CsSbSeO6 (space group P312), (0001) surface; ML-DFT-r2SCAN; ionization potential (IP): 5.03 eV
Fe solute in Mo at 600 K; ML-DFT-r2SCAN; free energy of grain boundary segregation: -0.63 eV
amorphous B71La29 oxynitride with 53% N; ML-r2SCAN+rVV10 (remark: a learned potential made the glass); volumetric mass density: 4.05 g/cm³
(B,Mo)O_x-inserted amorphous SiO2/HfO2 (inserted cations: 75% B, 25% Mo); ML-DFT-r2SCAN (remark: a learned potential made the glass; this method failed a lab check; the HfO2 is largely crystalline); V_t shift: -0.197 V